A fitted model's guesses for known or invented materials (not simulated directly):

Crystal  Functional  Remark  Electron Schottky barrier [eV]
GaN(10-10) contacted by ScRh  ML-r2SCAN with HSE06 band edges  this method failed a lab check  0.6
PdZn on AlGaN2(10-10)  ML-r2SCAN with HSE06 band edges  this method failed a lab check  2.2
Tl on ZnO(0001)  ML-r2SCAN with HSE06 band edges  this method failed a lab check  -0.5
3C-SiC(001) contacted by ZrRu2  ML-r2SCAN with HSE06 band edges  this method failed a lab check  0.5
BAs(001) contacted by La2Sn5  ML-r2SCAN with HSE06 band edges  this method failed a lab check  1.2
ScGa on diamond(110)  ML-r2SCAN with HSE06 band edges  this method failed a lab check  4.3
Ga2AsP(001) contacted by ScPd3  ML-r2SCAN with HSE06 band edges  this method failed a lab check  0.9
Ge(001) contacted by NbGa3  ML-r2SCAN with HSE06 band edges  this method failed a lab check  0.5
GaN(000-1) contacted by Ti2Cu3  ML-r2SCAN with HSE06 band edges  this method failed a lab check  0.6
GaN(000-1) contacted by Ti2N  ML-r2SCAN with HSE06 band edges  this method failed a lab check  0.8
Si(001) contacted by ZrCu5, with interfacial Ga  ML-r2SCAN with HSE06 band edges  this method failed a lab check  0.3
K on GaN(000-1)  ML-r2SCAN with HSE06 band edges  this method failed a lab check  2.7
AlGaSb2(001) contacted by Ti2Cu3  ML-r2SCAN with HSE06 band edges  this method failed a lab check  0.4
AlGaN2(0001) contacted by LaSi2  ML-r2SCAN with HSE06 band edges  this method failed a lab check  0.8
TaIr on CdTe(001)  ML-r2SCAN with HSE06 band edges  this method failed a lab check  0.5
TiAl on diamond(111)  ML-r2SCAN with HSE06 band edges  this method failed a lab check  4.1